Properties predicted by machine learning for possibly hypothetical materials (not calculations):

formula  symmetry  functional  result
rhombohedral Tb3Co7Be2  R-3m  ML-r2SCAN  transverse sound speed 2.17 km/s
orthorhombic TaMn12Sn3  Pmmm  ML-r2SCAN  plasmonic quality −ε1/ε2 at 633 nm 0.07